# Values estimated by a neural network for materials that may not exist (not calculations)

Calculations on SiPdO [R-3m] with ML-r²SCAN yield an atomic volume of 15 A^3/atom.